Machine-learning estimates, not calculations

At the surrogate HSE level, Ga on O's site next to interstitial Cu in HfSiO4 (space group I41/amd) shows a binding energy of the complex (energy released on pairing) for neutral defects of 4.23 eV.

According to estimated HSE, the Nᵢ-K_Ga complex in wurtzite GaN has a binding energy of the complex (energy released on pairing) for EF = Ev + Eg/2 of 1.73 eV.

At the ML-HSE level, the Cᵢ-Al_Ge complex in zinc-blende SiGe (space group F4̄3m) (an ordered alloy) shows a binding energy of the complex (energy released on pairing) for neutral defects of 1.07 eV.

According to ML-estimated HSE, the Nᵢ-Sn_Si complex in 4H-SiC has a binding energy of the complex (energy released on pairing) for (Sn_Si–Nᵢ)⁰ formed from Sn_Si⁰ + Nᵢ⁰ of -0.21 eV.